Learned estimates of DFT results for real and hypothetical materials (not calculations)

| Formula | Functional | Interface energy [J/m²] |
|---|---|---|
| SrVO$_3$ contact to 4H-SiC(000$\bar{1}$) | ML-r2SCAN meta-GGA | -1.76 |